Predictions of a model fitted to DFT for known or invented materials (not calculations).

C16H16O2S (C2/c) was studied in ML-HSE06 hybrid DFT, where its estimated band gap equals 4.12 eV.

Within ML-GW (G0W0@r²SCAN), Sr2PtO4 (#165) is found to have an estimated band gap of 3.52 eV.

WTeCl9 (#2) was studied in ML-HSE06 hybrid DFT, where its estimated band gap equals 1.44 eV.

Cs2LaTe2H2Au2 (Cmce) was studied in ML-HSE06 hybrid DFT, where its estimated band gap equals 1.43 eV.